Estimated by a model fitted to DFT

interface between Pt(001) and ZrC(110)
functional: estimated r2SCAN+rVV10
remark: this method has passed no lab check, and failed one on pairs that react
work of separation: 4.92 J/m²

Hf₂Ge(101) (I4/mcm)/IrO₂(110) (P4₂/mnm) interface
functional: estimated r2SCAN+rVV10
work of separation: 4.24 J/m²

P63/mmc Nb2AlC(10-10) on P63/mmc Tm(0001)
functional: estimated r2SCAN+rVV10
work of separation: 2.79 J/m²

LaAlO₃(110) (Pm3̄m)/InAs(110) (F4̄3m) interface
functional: estimated r2SCAN+rVV10
work of separation: 0.54 J/m²